ML estimates for possibly hypothetical materials (not simulated directly)

Calculations on La<sub>5</sub>Ti<sub>3</sub>O (space group P-42m) with ML-r²SCAN yield a Drude plasma frequency of 1.89 eV.
Calculations on Er2Mn4In3C3 (space group P-1) with ML-r²SCAN yield a Drude plasma frequency of 1.82 eV.
With ML-r²SCAN, we obtain for AlCuSi (space group Pnma) a Drude plasma frequency of 5.38 eV.
With ML-r²SCAN, we obtain for Ti10Mn6ZnCuAu4 (space group P4/mmm) a Drude plasma frequency of 3.28 eV.
Calculations on Ca<sub>2</sub>Mg<sub>3</sub>Pt<sub>2</sub>Al (space group Cm) with ML-r²SCAN yield a Drude plasma frequency of 4.18 eV.
With ML-r²SCAN, we obtain for Hf<sub>3</sub>Ta<sub>2</sub>B<sub>6</sub> (space group Cmmm) a Drude plasma frequency of 4.18 eV.
Calculations on SrIrSi<sub>2</sub> (space group Cmcm) with ML-r²SCAN yield a Drude plasma frequency of 4.57 eV.
Calculations on Sr<sub>3</sub>NiSn<sub>3</sub> (space group C2/m) with ML-r²SCAN yield a Drude plasma frequency of 2.45 eV.